# A fitted model's guesses for materials that may not exist (not first-principles results)

ML-r²SCAN run on monoclinic In2LaPt2 (P21/m, #11) finished: visible transmittance T_vis at a film thickness of 10 nm = 33 %
ML-r²SCAN run on tetragonal Ag3FePd4 (P4/mmm, #123) finished: visible transmittance T_vis at a film thickness of 10 nm = 24 %
ML-r²SCAN run on orthorhombic Au2Ge4HfLa (Amm2, #38) finished: visible transmittance T_vis at a film thickness of 10 nm = 20 %
ML-r²SCAN run on triclinic AsGa6Sn (P-1, #2) finished: visible transmittance T_vis at a film thickness of 10 nm = 11 %